Estimates, from a fitted model

For each compound: ML-estimated band gap [electronvolts]; ML-estimated modulus of elasticity [GPa]; ML-estimated formation enthalpy [eV/at.]
Al$_{2}$Sr$_{3}$N$_{4}$: 2.95 135 -1.22
Li$_{0.25}$Na$_{0.75}$Sn$_{2}$N$_{3}$: 1.93 183 -0.19
AgCeNaSe$_{3}$: 1.43 43.0 -1.36
Cs$_{0.97}$Rb$_{0.03}$IO$_{2}$F$_{2}$ (Pca2$_{1}$, #29): 4.49 22.2 -1.53
CsHf0.3W1.7O6: 3.45 95 -2.43
Ga$_{7}$TlTe$_{11}$: 1.11 38.6 -0.50
Ga4Ag4GeS10: 2.56 57 -0.62
Ta$_{0.85}$Nb$_{0.03}$V$_{1.97}$Se$_{4}$: 0.34 103 -0.92
K$_{3}$Cr$_{1.8}$Sc$_{0.2}$P$_{3}$S$_{12}$: 1.57 27.9 -0.90
Dy$_{4}$TiS$_{4}$O$_{4}$ (C2/m, #12): 0.92 127 -3.03
Ba$_{5}$In$_{3.92}$Al$_{0.08}$Te$_{4}$S$_{7}$: 2.17 43.5 -1.51
ZnSe0.95O0.05: 2.49 76 -0.87
Li$_{0.93}$Ag$_{0.07}$AlSe$_{2}$: 3.76 48.0 -1.24
Zn0.31Hg0.69Se: 0.50 49.3 -0.40
Cd$_{0.5}$Mn$_{0.5}$GeO$_{3}$: 3.02 121 -1.89
RbBi0.6La0.4Se2: 1.20 45.3 -1.24